Approximate values: calculated results with some random noise added.

Q: What is the approximate HSE06 binding energy (C<sub>O</sub><sup>4+</sup> + C<sub>O</sub><sup>4+</sup> ⇌ (C<sub>O</sub>–C<sub>O</sub>)<sup>8+</sup>, > 0 is attractive) for a defect pair of a C-on-O substitution and a C-on-O substitution in cubic indium sesquioxide (remark: C_O–C_O(+8) is lower with its parts further apart; C_O–C_O(+8) may not be converged; the host may rearrange around C_O(+4); a level of C_O–C_O may be missing)? A: -4.82 eV.
With approximate HSE06, the binding energy (Fermi energy at the valence band edge, > 0 is attractive) for a defect pair of a substitutional Al atom and a substitutional C atom in germanium-I is 0.63 eV.
Next is a defect pair of an Y-on-Hf substitution and a Zr-on-Hf substitution in monoclinic hafnium dioxide (P2<sub>1</sub>/c) (remark: the host may rearrange around Y_Hf(+1)), where approximate HSE06 puts the binding energy (Y<sub>Hf</sub><sup>+</sup> + Zr<sub>Hf</sub><sup>0</sup> ⇌ (Y<sub>Hf</sub>–Zr<sub>Hf</sub>)<sup>+</sup>, > 0 is attractive) at 0.1 eV.
The binding energy (Al<sub>Ti</sub><sup>+</sup> + Sc<sub>Ti</sub><sup>-</sup> ⇌ (Al<sub>Ti</sub>–Sc<sub>Ti</sub>)<sup>0</sup>, > 0 is attractive) for a defect pair of an Al-on-Ti substitution and a Sc-on-Ti substitution in antiferrodistortive strontium titanium oxide (remark: sensitive to the host's soft mode; the perfect host can distort, which the reference lacks; the host may rearrange around Al_Ti–Sc_Ti(0)), according to approximate HSE06, is 0.39 eV.
Here the binding energy (Ca<sub>Ga</sub><sup>-</sup> + v<sub>Ga</sub><sup>+</sup> ⇌ (Ca<sub>Ga</sub>–v<sub>Ga</sub>)<sup>0</sup>, > 0 is attractive) for Ca on Ga's site next to a vacancy of Ga in beta-Ga2O3 (C2/m) (remark: Ca_Ga–v_Ga(0) can rearrange into a lower defect; Ca_Ga–v_Ga can rearrange into a lower defect; v_Ga(+1) can rearrange into a lower defect; the host may rearrange around v_Ga(+1); v_Ga can rearrange into a lower defect) is given by approximate HSE06 as 1.21 eV.
Our approximate HSE06 estimate of the binding energy (Fermi energy at mid-gap, > 0 is attractive) for a defect pair of an O vacancy defect and a Sr vacancy defect in tetragonal strontium titanium oxide (I4/mcm) (remark: sensitive to the host's soft mode; the perfect host can distort, which the reference lacks) is 0.1 eV.
The short answer is that the approximate PBE0 binding energy (Li<sub>Zn</sub><sup>0</sup> + Li<sub>Zn</sub><sup>0</sup> ⇌ (Li<sub>Zn</sub>–Li<sub>Zn</sub>)<sup>0</sup>, > 0 is attractive) for a defect pair of a Li-on-Zn substitution and a Li-on-Zn substitution in indium gallium zinc oxide (P2/m, ordered mixed crystal) (remark: the host may rearrange around Li_Zn–Li_Zn(0)) is about -0.1 eV.
In the case of a defect pair of a Ti-on-Hf substitution and a H interstitial defect in ferroelectric orthorhombic hafnium dioxide (remark: some electrons of Ti_Hf–H_i(-6) may be the host's own; Ti_Hf–H_i(-6) may not be converged), the binding energy (Ti<sub>Hf</sub><sup>2-</sup> + H<sub>i</sub><sup>-</sup> + 3 e⁻ ⇌ (Ti<sub>Hf</sub>–H<sub>i</sub>)<sup>6-</sup>, > 0 is attractive) from approximate HSE06 is about 0.28 eV.
The approximate PBE0 data give the binding energy (C<sub>Al</sub><sup>0</sup> + Zn<sub>Al</sub><sup>-</sup> ⇌ (C<sub>Al</sub>–Zn<sub>Al</sub>)<sup>-</sup>, > 0 is attractive) for a defect pair of a C-on-Al substitution and a Zn-on-Al substitution in sapphire (aluminium oxide) as about 0.34 eV.
For Al on Mg's site next to Li on Mg's site in MgO (Fm-3m), the binding energy (Fermi energy at mid-gap, > 0 is attractive) at the approximate HSE06 level of theory is 0.2 eV.
The binding energy (Al<sub>Si</sub><sup>0</sup> + Si<sub>Hf</sub><sup>0</sup> ⇌ (Al<sub>Si</sub>–Si<sub>Hf</sub>)<sup>0</sup>, > 0 is attractive) obtained with approximate r2SCAN for Al on Si's site next to Si on Hf's site in HfSiO4 (I41/amd) (remark: Al_Si–Si_Hf can rearrange into a lower defect) is 0.84 eV.
The table lists the approximate PBE0 binding energy (F<sub>O</sub><sup>+</sup> + N<sub>O</sub><sup>2+</sup> ⇌ (F<sub>O</sub>–N<sub>O</sub>)<sup>3+</sup>, > 0 is attractive) for a defect pair of a F-on-O substitution and a N-on-O substitution in rhombohedral perovskite lanthanum aluminum oxide (remark: the host may rearrange around F_O–N_O(+3); the host may rearrange around N_O(+2)) as -0.38 eV.
Note on Be on Ga's site next to Be on Ga's site in β-Ga2O3 (C2/m) (remark: the host may rearrange around Be_Ga–Be_Ga(+2)): binding energy (Be<sub>Ga</sub><sup>+</sup> + Be<sub>Ga</sub><sup>+</sup> ⇌ (Be<sub>Ga</sub>–Be<sub>Ga</sub>)<sup>2+</sup>, > 0 is attractive) with approximate PBE0 is about 0.14 eV.
Turning to a defect pair of a C-on-Al substitution and a N-on-O substitution in sapphire (aluminium oxide), the approximate PBE0 binding energy (C<sub>Al</sub><sup>-</sup> + N<sub>O</sub><sup>-</sup> ⇌ (C<sub>Al</sub>–N<sub>O</sub>)<sup>2-</sup>, > 0 is attractive) amounts to 1.7 eV.
If you need the binding energy (Se<sub>Si</sub><sup>0</sup> + Si<sub>i</sub><sup>0</sup> ⇌ (Se<sub>Si</sub>–Si<sub>i</sub>)<sup>0</sup>, > 0 is attractive) for a defect pair of a substitutional Se atom and a native Si interstitial in diamond cubic elemental silicon (Fd-3m) (remark: Se_Si–Si_i(0) has rearranged away from the named sites), approximate HSE06 gives 2.7 eV.
The short answer is that the approximate HSE06 binding energy (Fermi level at the host's own trapped hole's level, > 0 is attractive) for F on O's site next to a vacancy of Hf in monoclinic HfO2 (P21/c) (remark: the host may rearrange around F_O–v_Hf(+2); a lower state of F_O–v_Hf(+2) may be missing; v_Hf(+1) can rearrange into a lower defect; the host may rearrange around v_Hf(+1); a lower state of v_Hf(+1) may be missing) is -0.56 eV.
With the approximate HSE06 functional, the binding energy (Hf<sub>In</sub><sup>+</sup> + Zn<sub>Ga</sub><sup>-</sup> ⇌ (Hf<sub>In</sub>–Zn<sub>Ga</sub>)<sup>0</sup>, > 0 is attractive) for a defect pair of a Hf-on-In substitution and antisite Zn on the Ga sublattice in indium gallium zinc oxide (P2/m, ordered mixed crystal) works out to about 0.6 eV.
